Estimates, from a fitted model

For each compound: ML-estimated melting point [kelvins]; ML-estimated modulus of compression [GPa]; ML-estimated characteristic Debye temperature [K]; ML-estimated thermal conductivity k [W/(m K)]
ZnGeCoS4 | 1300 53 320 2.6
Sr3Al2Ge3O12 | 1900 140 570 4.1
P-421m Sr0.1536Ba1.7664Nd0.04Ce0.04MgGe2O7 | 1800 90 380 1.9
Rb2WI6 | 800 13 99 0.63
InSi₂ | 830 71 300 37
TiNi2O4 | 2000 180 580 6.1
In₅GaSe₇ | 1100 38 190 1.3
tetragonal Co₄Rh (#87) | 1700 190 410 90